Output of a DFT surrogate for materials that may not exist (not calculations)

Task: estimate the ML-HSE06 hybrid DFT result for CaPt2S8Ta (space group No. 65).
Answer: predicted bandgap energy 0.00 eV

Q: What does ML-r2SCAN meta-GGA give for a Mg8Pd(001) slab (space group No. 139)?
A: The E_ads(S) from r2SCAN is -2.35 eV.

Task: estimate the ML-HSE06 hybrid DFT result for Rb2NaLuF6 (space group Fm-3m).
Answer: predicted bandgap energy 8.67 eV

Task: estimate the ML-r2SCAN meta-GGA result for Hg in Cu at 850 K.
Answer: segregation free energy at grain boundaries (ΔF_seg) -0.51 eV

Task: estimate the ML-r2SCAN meta-GGA result for KRhAg (space group Imma).
Answer: predicted bandgap energy 0.00 eV

Q: What does ML-HSE06 hybrid DFT give for Gd4MoO24Pa3Ra8 (space group No. 156)?
A: The clamped-ion dielectric permittivity ε(∞) is 4.19.

Task: estimate the ML-r2SCAN meta-GGA result for YPb2 on 4H-SiC(000-1).
Answer: interface energy per unit area 1.39 J m-2

Q: What does ML-r2SCAN with hybrid band edges give for amorphous Si0.6Hf0.4O1.45N0.36 on monolayer WSe2 (remark: a learned potential made the glass; this method failed a lab check)?
A: The CBO (Si0.6Hf0.4O1.45N0.36 relative to WSe2) is 1.57 eV.